Ti14H15WO in P-1
functional: ML-r2SCAN+rVV10
ΔHf: -0.6 eV per atom

Ba3MgTl in Cmcm, #63
functional: ML-r2SCAN+rVV10
ΔHf: -0.2 eV per atom

GaNi10B4Pt in Immm, #71
functional: ML-r²SCAN
ΔHf: -0.3 eV per atom

Ga4GeS7 in R-3, #148
functional: ML-optB86b-vdW
ΔHf: -0.6 eV per atom

Ca2CuNi2Sn4Rh in P4/mmm, #123
functional: ML-r²SCAN
ΔHf: -0.4 eV per atom

Mg4ScTaO8 in Cmmm, #65
functional: ML-r²SCAN
ΔHf: -3.1 eV per atom

Mg2PtAs in P63/mmc, #194
functional: ML-r2SCAN+rVV10
ΔHf: -0.7 eV per atom

La2Mg3B3Ge3 in P-62m, #189
functional: ML-r²SCAN
ΔHf: -0.4 eV per atom

CaPd6Sn4 in P-6m2
functional: ML-r²SCAN
ΔHf: -0.6 eV per atom

Y2CoIrAl in R-3m, #166
functional: ML-r²SCAN
ΔHf: -0.6 eV per atom

LiPaTe3 in Pnma
functional: ML-r²SCAN
ΔHf: -1.0 eV per atom

Ba2SrAlWN5 in Pnc2, #30
functional: ML-HSE
ΔHf: -1.0 eV per atom